Machine-learning estimates, not calculations

According to surrogate r2SCAN+rVV10, zinc germanium arsenide (110) covered by gallium arsenide (110) has an interface separation energy of 1.67 J m⁻².
At the surrogate r2SCAN+rVV10 level, Pnma TiSi(110) on Pca21 ZrO2(110) (remark: this method failed a lab check: work of separation) shows an interface separation energy of 1.84 J m⁻².
At the surrogate r2SCAN+rVV10 level, Y3TaO7(110) covered by zirconium monotelluride (10-10) (remark: this method failed a lab check: work of separation) shows an interface separation energy of 0.63 J m⁻².
At the surrogate r2SCAN+rVV10 level, SrIn2P2(0001) covered by praseodymium oxybromide (001) shows an interface separation energy of 0.45 J m⁻².
According to surrogate r2SCAN+rVV10, calcium metaantimonate (10-12) covered by cubic boron nitride (100) has an interface separation energy of 2.85 J m⁻².
At the surrogate r2SCAN+rVV10 level, niobium monoboride (001) covered by dimolybdenum carbide (010) shows an interface separation energy of 4.68 J m⁻².
According to surrogate r2SCAN+rVV10, I4/mmm MoSi2(101) on P6/mmm MgB2(10-10) has an interface separation energy of 3.4 J m⁻².
At the surrogate r2SCAN+rVV10 level, Ca(111) on Li2O(110) (antifluorite structure) (remark: this method failed a lab check: a work of adhesion's change between two substrates) shows a work of interfacial separation per unit area of 0.88 J m⁻².
At the surrogate r2SCAN+rVV10 level, AlGaN2(110) [wurtzite (10-10)] covered by zirconium disilicide (010) (remark: this method failed a lab check: work of separation) shows an interface separation energy of 2.34 J m⁻².
According to surrogate r2SCAN+rVV10, AlInN2(110) [wurtzite (10-10)] covered by cesium(110) (remark: this method failed a lab check: work of separation) has an interface separation energy of 0.95 J m⁻².
At the surrogate r2SCAN+rVV10 level, the vanadium carbide (110)/rhodium(111) interface (remark: this method has passed no lab check, and failed one on pairs that react) shows a work of interfacial separation per unit area of 5.05 J m⁻².
According to surrogate r2SCAN+rVV10, rhombohedral alumina(11-23) covered by Nb3Au(100) (remark: this method failed a lab check: work of separation) has an interface separation energy of 2.33 J m⁻².
At the surrogate r2SCAN+rVV10 level, the platinum silicide (210)/Al3Sc(111) interface (remark: this method has passed no lab check, and failed one on pairs that react) shows a work of interfacial separation per unit area of 2.47 J m⁻².
According to surrogate r2SCAN+rVV10, CaTi2O4(010) covered by ThIr5(11-21) has an interface separation energy of 2.94 J m⁻².
According to surrogate r2SCAN+rVV10, calcium selenide (100) covered by Hf2Ge(101) (remark: this method failed a lab check: work of separation) has an interface separation energy of 1.06 J m⁻².
At the surrogate r2SCAN+rVV10 level, nickel(II) sulfide (10-11) covered by tetragonal molybdenum dioxide (101) shows an interface separation energy of 1.79 J m⁻².
At the surrogate r2SCAN+rVV10 level, yttrium dihydride (110) covered by IrGe4(10-11) shows an interface separation energy of 1.75 J m⁻².
According to surrogate r2SCAN+rVV10, Pm-3m VIr3(100) on P63mc GaN(10-10) (remark: this method failed a lab check: work of separation) has an interface separation energy of 3.29 J m⁻².
At the surrogate r2SCAN+rVV10 level, Ta2GaC(0001) covered by chrome carbide (100) shows an interface separation energy of 5.44 J m⁻².
At the surrogate r2SCAN+rVV10 level, cubic hafnium oxide (111) covered by cubic lanthanum(111) (remark: this method failed a lab check: work of separation) shows an interface separation energy of 1.65 J m⁻².
At the surrogate r2SCAN+rVV10 level, lithium phosphate (100) covered by TbZn(111) (remark: this method failed a lab check: work of separation) shows an interface separation energy of 0.91 J m⁻².
According to surrogate r2SCAN+rVV10, vanadium diboride (10-12) covered by Ru2Si(001) has an interface separation energy of 4.6 J m⁻².
According to surrogate r2SCAN+rVV10, lanthanum oxyselenide (01-11) covered by Te2SO7(010) has an interface separation energy of 0.22 J m⁻².
At the surrogate r2SCAN+rVV10 level, hexagonal cadmium sulfide (10-10) covered by sodium bromide (100) shows an interface separation energy of 0.3 J m⁻².